Machine-learning estimates, not calculations

ML-predicted DFT-HSE06 predicts that a defect pair of substitutional Au and substitutional Au in Si has an Eb (Au_Si^1- + Au_Si^0 ⇌ (Au_Si-Au_Si)^1-, positive means attraction) of 1.57 eV.
surrogate DFT-HSE06 gives Cu on Zr's site next to Te on O's site in monoclinic ZrO2 in P21/c an Eb (Cu_Zr^3- + Te_O^0 ⇌ (Cu_Zr-Te_O)^3-, positive means attraction) of 1.64 eV.